Estimated by a model fitted to DFT

- 4H-SiC, Ag substituting for Si paired with F replacing a Si atom: ML-predicted HSE06 binding energy (positive if they attract) (between neutral defects) 3.23 eV
- beta-Ga2O3 in C2/m, Sc atom occupying a Ga site next to Sn substituting for Ga: ML-estimated HSE06 binding energy of the +1 complex 0 eV
- m-HfO2, interstitial Ni beside Ca at a Hf site: ML-HSE06 (remark: shallow levels aren't counted) thermodynamic -1/-2 level above the valence band 3.84 eV
- diamond, Si_C-F_i complex: estimated HSE06 complex binding energy, Si_C(0) + F_i(-1) → Si_C–F_i(-1) -0.22 eV
- α-quartz SiO2, nearest-neighbor pair of strontium on the silicon site and tin substituting for silicon: ML-HSE06 (remark: shallow levels aren't counted) energy of the +1/0 transition above the valence band top 1.1 eV
- rock-salt MgO, Ba on Mg's site next to Sc on Mg's site: ML-estimated HSE06 (remark: shallow levels aren't counted) ε(0/-1) referenced to the valence band edge 6.4 eV
- AlN in P63mc, oxygen migration by the vacancy mechanism, wurtzite, on N's site, paired with a vacancy of N, charge +4: ML-predicted HSE06 migration enthalpy 2.52 eV
- rutile GeO2, substitutional O on the Ge site with a single Cd atom replacing Ge as its nearest neighbour: ML-HSE06 Fermi-level-dependent binding energy at the conduction band's bottom 0.08 eV
- HfZrO4 in Pc, one Y atom in place of a host Hf atom as a nearest neighbour of the N-on-O substitution, an ordered alloy: ML-estimated HSE06 (remark: shallow levels aren't counted) location of ε(+2/+1) above the valence band edge 1.85 eV
- zinc-blende GaP, W on Ga's site next to interstitial O: ML-HSE06 (remark: shallow levels aren't counted) E(+1/0) − E_VBM 1.44 eV
- wurtzite BeO, F on O's site next to Zr on Be's site: surrogate HSE06 stabilization energy of the pair in F_O(-1) + Zr_Be(-2) → F_O–Zr_Be(-3) 3.64 eV
- wurtzite GaN, Ni at an interstitial site next to a vacancy left by a missing Ga atom: ML-predicted HSE06 (remark: shallow levels aren't counted) charge transition level (-1/-2) below the conduction band minimum 0.54 eV
- rutile SnO2, Be_Sn-Nb_Sn complex: ML-estimated HSE06 binding energy of the pair in charge state +1 0.52 eV
- monoclinic ZrO2, Sr on the Zr site paired with a W atom occupying a Zr site: surrogate HSE06 fixed-charge binding energy for Sr_Zr(-2) + W_Zr(-1) → Sr_Zr–W_Zr(-3) -0.23 eV
- cubic Sc2O3 in Ia-3, complex of Te on the O site and a V_O vacancy: ML-predicted HSE06 complex binding energy, Te_O(0) + v_O(0) → Te_O–v_O(0) 0.89 eV
- Si, defect pair of the vanadium interstitial and P at a substitutional site: ML-DFT-HSE06 Eb (positive = bound) for EF at the CBM 0.51 eV
- β-Si3N4, K atom at an interstitial site beside Mg at a Si site: ML-estimated HSE06 binding energy (positive if they attract) (Mg_Si(-1) + K_i(+1) → Mg_Si–K_i(0)) 1.09 eV
- InGaZnO4 in P2/m, nearest-neighbor pair of the gallium vacancy and substitutional indium on the zinc sublattice, an ordered alloy: ML-estimated HSE06 binding energy (attraction positive) for In_Zn(+1) + v_Ga(0) + h⁺ → In_Zn–v_Ga(+2) 0.47 eV
- zinc-blende BAs, N_As substitution paired with Si replacing a B atom: ML-estimated HSE06 binding energy (positive if they attract) (N_As(-1) + Si_B(+1) → N_As–Si_B(0)) 1.36 eV
- cubic GaAs, complex of As substituting for Ga and Hf on the Ga sublattice at nearest-neighbour separation: surrogate HSE06 (remark: shallow levels aren't counted) E(+3/+2) − E_VBM 0.14 eV
- In0.5Ga0.5As, with In and Ga in alternate (001) planes (the real alloy is mostly random), complex of beryllium replacing an indium atom and a scandium atom occupying a gallium site: estimated HSE06 binding energy for all-neutral constituents 0.12 eV
- zinc-blende AlAs, Fe on the Al site paired with a V_As vacancy: surrogate HSE06 binding energy in the neutral charge state 1.64 eV
- theta-Al2O3, nearest-neighbour configuration of the Zr_Al substitutional defect and interstitial F: ML-HSE06 binding energy (positive if they attract) (Fermi level at the conduction band's bottom) 0.37 eV
- sinoite (Si2N2O), V_Si vacancy beside substitutional Nb on the Si sublattice: ML-HSE06 charge-neutral pair binding energy 2.99 eV